| Crystal | Method | Remark | CBO (BiYO$_3$ relative to SrTi$_{0.75}$Ge$_{0.25}$O$_3$) [eV] |
|---|---|---|---|
| SrTi$_x$Ge$_{1-x}$O$_3$ (x = 0.75)/BiYO$_3$ on Ba$_{0.5}$Sr$_{0.5}$TiO$_3$(001) | an ML model of a dielectric-dependent hybrid with spin–orbit coupling | this method failed a lab check | 1.08 |